Learned estimates of DFT results for possibly hypothetical materials.

TaCo4Pd (F-43m) / ML-DFT (r2SCAN) / transport spin polarization P_t: 28 %
HfMo3Co8 (R3m) / ML-DFT (r2SCAN) / bandgap calculated with spin–orbit coupling (SOC): 0.00 eV
PrInO3 (P6_3cm) / ML-DFT (r2SCAN) / effective e_33 along the optimum direction: 0.12 C m⁻²
YAl23GeSi5O48 (P2_1) / ML-DFT (r2SCAN) / cohesive energy (E_coh): 6.45 eV atom⁻¹
Ca2(O2)Br3 (C2/m) / ML-r2SCAN+rVV10 / cell volume per atom: 24.3 Å³ per atom
MgCd2Te3 (Cc) / ML-r2SCAN+rVV10 and r2SCAN / valence-band Fröhlich constant: 0.93
CaNiGe2 (Immm) / ML-DFT (r2SCAN) / lightness in the CIE L*a*b* color space: 75.0
BaSrCoO4 (P2_1/m) / ML-r2SCAN+U / density: 4.90 g cm⁻³